This document contains no calculations or measurements, only machine-learned estimates of what each named method would give. Some random noise has been added.

Next is a sodium-on-aluminum substitution neighboring interstitial chlorine in 2H-AlN, where ML-estimated HSE06 hybrid DFT puts the binding energy of the complex for neutral defects (energy cost of separating the pair) at 2.71 eV.
Within the ML-estimated r2SCAN meta-GGA approximation, the separation energy per unit area (after relaxation, impurity kept on the side that minimizes the energy) for the Pd(001)/YOF(0001) (rhombohedral oxyfluoride type) interface with 4.0 atoms/nm² of B (remark: not checked against measurements) takes the value 0.2 J/m^2.
The short answer is that the ML-estimated HSE06 hybrid DFT pairing energy for neutral defects (> 0 is attractive) for Fe on Ge's site next to interstitial Cu in diamond-cubic Ge (Fd-3m) is about 1.89 eV.
As for the complex formed by a Li interstitial defect and Sr substituting for Si (Li_{i}–Sr_{Si}) in 4H-SiC, the E_bind (neutral pair from neutral constituents, energy cost of separating the pair) with ML-estimated HSE06 hybrid DFT comes out at 2.7 eV.
Method: ML-estimated HSE06 hybrid DFT; property: binding energy (positive if they attract) (between neutral defects); structure: Nb on Si's site next to interstitial Ag in α-quartz SiO2 (P3221); value: about 0.7 eV.
Result for an interstitial Al atom held at a complex of one vacancy and two Ga on adjoining lattice sites in diamond cubic silicon, ML-estimated HSE06 hybrid DFT level, trapping energy (energy released when the neutral cluster binds one more neutral interstitial): about 4.32 eV.
We consider Sc at an interstitial site at an interface site in the Sc3Si5/Si(100) stack (remark: an idealized interface), for which the ML-estimated r2SCAN meta-GGA interfacial segregation energy (energy at the preferred interface site, taking the semiconductor interior as zero) is -1.06 eV.
In the case of TiC(110) (rock salt type) covered first with H at a dose of 1.4e15 cm^-2 and then with W(110) (remark: this method has passed no lab check, and failed one on pairs that react), the relaxed work of separation from ML-estimated r²SCAN+rVV10 is 2.5 J/m^2.
System: the N_i defect sitting between the Nb3Ga2 film and the SiGe(110) surface (remark: an idealized interface); functional: ML-estimated r2SCAN meta-GGA; best-site segregation energy: -2.53 eV.
System: interstitial S at the interface between ScIr and Si(111) (remark: an idealized interface); functional: ML-estimated r2SCAN meta-GGA; interface segregation energy (referenced to the dopant inside the semiconductor, negative if the best interface site attracts it): -3.28 eV.
